Predictions of a model fitted to DFT for known or invented materials.

InAlP2 (P-4m2), Ni in an interstitial position; an ML model of the study of a defect (r²SCAN, against HSE06's band edges) (remark: further charges may be stable); ΔHf of the defect at EF = E_VBM + Eg/2 in its most favorable growth limit: 1.75 eV
SnSi2O5 (P4/mnc), O self-interstitial, optimal growth conditions for forming the defect; ML-r²SCAN with HSE06 band edges (remark: further charges may be stable); midgap formation energy: 2.00 eV
Sr2BiV3O11 (P-1), interstitial F, in the growth that favours it most; ML-r²SCAN with HSE06 band edges (remark: further charges may be stable); midgap formation energy: 1.03 eV
Lu2Ti4O11 (C2/c), Al substituting for Ti, optimal growth conditions for forming the defect; ML-r²SCAN with HSE06 band edges (remark: further charges may be stable); midgap formation energy: 0.49 eV
K2ZrO2(O2) (C2/c), H in an interstitial position; an ML model of the study of a defect (r²SCAN, against HSE06's band edges, with one trapped carrier's self-interaction removed) (remark: further charges may be stable); ΔHf of the defect at EF = E_VBM + Eg/2 in its most favorable growth limit: 0.69 eV
SrCuGaP2 (P21/c), Ga on the P site, optimal growth conditions for forming the defect; ML-r²SCAN with HSE06 band edges (remark: further charges may be stable); midgap formation energy: 1.74 eV
TlYMo2O8 (P-3m1), Ta substituting for Y, optimal growth conditions for forming the defect; ML-r²SCAN with HSE06 band edges (remark: further charges may be stable); midgap formation energy: 0.51 eV
La3CuSnSe7 (P63), Mg substituting for La, optimal growth conditions for forming the defect; ML-r²SCAN+rVV10 with HSE06 band edges (remark: further charges may be stable); midgap formation energy: 0.97 eV
yttrium phosphate (I41/amd), Ca substituting for Y, optimal growth conditions for forming the defect; ML-r²SCAN with HSE06 band edges (remark: further charges may be stable); midgap formation energy: -1.09 eV
LaBi3O4I4 (Amm2), O vacancy, in the growth that favours it most; ML-r²SCAN with HSE06 band edges (remark: further charges may be stable); midgap formation energy: 0.67 eV
CdGa4As4S (R3m), F on S's site, in the growth that favours it most; ML-r²SCAN with HSE06 band edges (remark: further charges may be stable); midgap formation energy: 0.85 eV
ScGa3As4 (Cm), As on the Ga site, optimal growth conditions for forming the defect; ML-r²SCAN with HSE06 band edges (remark: further charges may be stable); midgap formation energy: 1.33 eV
InSiS3 (C2/m), P substituting for S, optimal growth conditions for forming the defect; ML-r²SCAN+rVV10 with HSE06 band edges (remark: further charges may be stable); midgap formation energy: 0.89 eV
BaMgAsF (P4/nmm), Ba on the Mg site, optimal growth conditions for forming the defect; ML-r²SCAN with HSE06 band edges (remark: further charges may be stable); midgap formation energy: 2.48 eV
MoSCl (F-43m), H in an interstitial position; an ML model of the study of a defect (r²SCAN+rVV10, against HSE06's band edges) (remark: further charges may be stable); ΔHf of the defect at EF = E_VBM + Eg/2 in its most favorable growth limit: 2.04 eV
BeTe (P63mc), interstitial Ge, in the growth that favours it most; ML-r²SCAN with HSE06 band edges (remark: further charges may be stable); midgap formation energy: 3.97 eV